Compound, Symmetry, Functional, Result
TaW3Mo4, Pmmm, ML-r²SCAN, plasma frequency 7.03 eV
Ba1 Ga3 S4 Ti6, P3m1, ML-r²SCAN, plasma frequency 2.32 eV
Ba22 Bi30 Y11, P2/c, ML-r2SCAN+rVV10, plasma frequency 1.16 eV
Al1 Ca2 Pt1, R3m, "ML-r2SCAN+rVV10, from the Fermi surface", average plasma frequency ωp 4.52 eV
Cu1 Mg1 Pt2, Pm, "ML-r2SCAN, from the Fermi surface", average plasma frequency ωp 6.04 eV
Ag1 La1 Mg1, P2_13, ML-r²SCAN, plasma frequency 2.28 eV
Bi4S3, R-3m, ML-r²SCAN, r2SCAN plasma frequency 1.38 eV
In4 Sn2 Y3, I4/mmm, ML-r²SCAN, plasma frequency 3.81 eV
Ge2 Mn9 O30 Ru4, P4_2/mnm, ML-r2SCAN+U, plasma frequency 0.82 eV
YMgGa2In4, Amm2, ML-r²SCAN, plasma frequency 5.11 eV
B2 Mn5 V2, Cmce, ML-r²SCAN, plasma frequency 1.99 eV
Au2 Ba1 La1, Amm2, ML-r²SCAN, plasma frequency 3.64 eV
Cu1 N2 Sr4 Zn1, C2, ML-r²SCAN, plasma frequency 1.85 eV
ZrFe2In5, Cmme, ML-r²SCAN, plasma frequency 2.74 eV
Al3 Fe7, C2/m, ML-r²SCAN, plasma frequency 4.93 eV
Au3 Ca1 In4 La1 Ni1, P-4m2, ML-r²SCAN, plasma frequency 4.47 eV
Al1 Ge2 Ni1, R-3m, ML-r²SCAN, plasma frequency 5.80 eV
Pd1 Rh4 S8, I-4m2, ML-r²SCAN, plasma frequency 1.86 eV
Co4 Sc4 Zr1, I4/m, ML-r²SCAN, plasma frequency 2.62 eV
Ba4 Pt2 Zn1, Cm, ML-r²SCAN, plasma frequency 1.81 eV
Hf1 K1 Rh1, P6_3/mmc, ML-r²SCAN, plasma frequency 3.55 eV
Ca1 Cu1 La1 Rh1, Amm2, ML-r²SCAN, plasma frequency 3.56 eV
In3Bi9Te4, R3m, ML-r2SCAN+rVV10, plasma frequency 1.12 eV
Co1 Ir1 V1, P6_3/mmc, ML-r²SCAN, plasma frequency 3.21 eV
Al2 Au2 Dy1, P4/nmm, ML-r²SCAN, plasma frequency 5.49 eV
Cu4 Ni5 Si15 Zn16, I4mm, ML-r²SCAN, plasma frequency 3.93 eV
Hf1 Rh1 Ti2, P4/mmm, ML-r²SCAN, plasma frequency 3.95 eV
Ag2 Cr2 Pa1 S6, C2/m, ML-r²SCAN, plasma frequency 0.73 eV
Al7 Ce7 Ir10 Sm5, P3m1, ML-r²SCAN, plasma frequency 1.37 eV
ZrNi3Ge2, C2/m, ML-r²SCAN, plasma frequency 2.59 eV
As1 La3 Zn1, C2/m, ML-r²SCAN, plasma frequency 1.73 eV
NaDyCu10Si, P63/mmc, ML-r²SCAN, plasma frequency 4.37 eV